A fitted model's guesses for possibly hypothetical materials

Compound & Space group & System & Method & Formation energy of a pair of neighbouring anti-site defects [eV] \\
\hline
Y4Pd7Ge6 & Im-3m, No. 229 & Ge–Pd exchange defect, charge: 0 & ML-r2SCAN & 1.38 \\
Zr3Ta2P5 & R-3m, No. 166 & Ta–Zr exchange defect, charge: 0 & ML-r2SCAN & 0.51 \\
Si3Ge3Sb8 & P-62m, No. 189 & Sb–Ge exchange defect, charge: 0 & ML-r2SCAN+rVV10 & 0.14 \\
La2AgGa7 & P-4m2, No. 115 & La–Ag exchange defect, charge: 0 & ML-r2SCAN & 2.75 \\
ScNi4Sb & F-43m & Ni and Sc on each other's sites, charge: 0 & ML-r2SCAN & 1.32 \\
LaRh2Ge2 & I4/mmm, No. 139 & Rh–Ge exchange defect, charge: 0 & ML-r2SCAN & 2.58 \\
Sr6Bi3O2 & I4/mmm, No. 139 & Bi–Sr exchange defect, charge: 0 & ML-r2SCAN & 4.91 \\
Ag3PdGaO4 & P-3m1, No. 164 & Pd–Ag exchange defect, charge: 0 & ML-r2SCAN & 1.07 \\
SnGe7Se8 & P1 & Ge and Sn on each other's sites, charge: 0 & ML-r2SCAN+rVV10 & 0.03 \\
Ba3Nd2Cu2PtO10 & C2/m, No. 12 & Cu–Pt exchange defect, charge: 0 & ML-r2SCAN & 1.21 \\
LaZr2In20 & Fd-3m, No. 227 & In–Zr exchange defect, charge: 0 & ML-r2SCAN & 1.58 \\
CaIr2O5 & P-1, No. 2 & Ir–Ca exchange defect, charge: 0 & ML-r2SCAN & 3.23 \\